crystal; symmetry; functional; average interband ε₂ between 800 and 2500 nm
HfSiMn4; Cm; ML-r2SCAN meta-GGA; 41.6